| formula | space group | case | functional | remark | result |
|---|---|---|---|---|---|
| MgIn4Zn3 | No. 123 | - | ML-r²SCAN | - | bulk modulus 53 GPa |
| amorphous 23P2O5–35.1SiO2–29.7MgO–12.2B2O3 (mol%) | - | - | ML-r²SCAN | a learned potential made the glass | static dielectric constant 4.8 |
| hexagonal Hf2S(0001)/trigonal Ge2Sb2Te5(0001) | - | - | ML-r²SCAN+rVV10 with HSE06 band edges | this method failed a lab check | electron barrier 0.0 eV |
| Nb6Cr6Au5N5 | No. 11 | - | ML-r²SCAN | - | plasma frequency 2.1 eV |
| BaNiS2 | No. 63 | sulfur self-interstitial (S_{i}), defect formation energy minimized over growth conditions | ML-r²SCAN+rVV10 with HSE06 band edges | further charges may be stable | formation energy with Fermi level in mid gap 1.0 eV |
| Ba2Sr14Se7OF16 | No. 139 | - | ML-r²SCAN | - | estimated band gap 3.3 eV |
| CoTi2O2(PO4)2 | No. 14 | (Co_Ti + Ti_Co) defect complex, charge: 0 | ML-r²SCAN+U | - | energy to exchange two nearby atoms 1.7 eV |
| Ta3NbO4(PO4)4 | No. 4 | - | an ML model of an optimally tuned hybrid with spin-orbit coupling | - | estimated band gap 5.8 eV |
| K10YMn2AgCl20 | No. 12 | - | ML-r²SCAN+U | - | hole mass 9 m_e |
| InTiBi | No. 129 | - | ML-r²SCAN+rVV10 | - | shear modulus 25 GPa |
| Zr3Cu4Si2 on a 4H-SiC(000-1) substrate | - | - | ML-r²SCAN | - | interface energy 1.0 J/m² |
| Ga0.3125In0.6875As/In0.625Ga0.375As0.8125P0.1875 grown on InP(001) | - | - | ML-HSE06 + spin-orbit coupling | this method failed a lab check | electron barrier from the first layer into the second 0.1 eV |
| CaSn2S4 | No. 227 | - | ML-r²SCAN | - | bulk modulus 56 GPa |
| amorphous Si0.78Ba0.22O1.317N0.309 | - | - | ML-r²SCAN+rVV10 | a learned potential made the glass | formation energy -2.7 eV/atom |
| Cu2Mg7O9 | P-1 | (001) surface | ML-r²SCAN | - | surface energy 0.9 J/m² |
| triclinic Bi4O7(010)/trigonal Ag2BaS2(0001) | - | - | ML-r²SCAN+rVV10 with HSE06 band edges | - | valence offset (film less substrate) -0.7 eV |
| Cs3MnI6 | No. 14 | - | ML-r²SCAN+U+rVV10 | - | shear modulus 4.7 GPa |
| (010) Ba2Sc2O5 surface | No. 55 | - | ML-r²SCAN | - | adsorption energy of O by r2SCAN 1.7 eV |
| (10-10) AlSiO3 surface | No. 162 | from the bulk band edges | ML-r²SCAN | - | ionization energy 6.6 eV |
| BaSc2ZrS6 | No. 12 | - | ML-r²SCAN+rVV10 | - | electron effective mass 0.9 electron masses |
| Ca9Fe5Co3As2O24 | P-1 | - | ML-r²SCAN+U, with HSE06's ε∞ | - | static dielectric constant 22 |
| Al20.5Si15.3Mg2.4Ta2O41.9N17.9 glass | - | - | ML-r²SCAN | a learned potential made the glass | formation energy -2.4 eV/atom |
| Al0.4375Ga0.5625As/Hg0.125Zn0.6875Cd0.0625Mg0.125S0.9375Se0.0625 on GaAs(001) | - | - | ML-HSE06 + spin-orbit coupling | this method failed a lab check | electron barrier from the first layer into the second -0.6 eV |
| amorphous 75.8SrO–18.9SiO2–5.3In2O3 (mol%) | - | - | ML-r²SCAN+rVV10 | a learned potential made the glass | Young's modulus 60 GPa |
| cubic GaSb(110)/tetragonal BaSrTi2O6(110) [perovskite (100)] | - | - | ML-r²SCAN+rVV10 with HSE06 band edges | - | valence offset (film less substrate) 3.0 eV |
| tetragonal Ga2AsP(001) [zincblende (100)] with a tetragonal Ba2CaWO6(110) overlayer | - | - | ML-r²SCAN+rVV10 | this method failed a lab check | work of separation 1.2 J/m² |
| (100) BaMgMoO5 surface | No. 14 | from the bulk band edges | ML-r²SCAN | - | ionization energy 6.4 eV |
| LuSiO2N | No. 15 | - | ML-HSE | - | electronic permittivity 3.6 |
| Ag2Pd6B | No. 225 | - | ML-r²SCAN | - | formation energy -0.2 eV per atom |
| MgSi6H2O4N2·2H2O | No. 2 | - | ML-r²SCAN and r²SCAN+rVV10 | - | static dielectric constant 4.3 |
| BaSe | No. 225 | temperature: 300 K | ML-r²SCAN+rVV10 | - | isotopically pure lattice thermal conductivity 10 W/(m K) |
| Bi | No. 166 | dilute As impurity | ML-r²SCAN+rVV10 | - | heat of solution from its element 0.3 eV |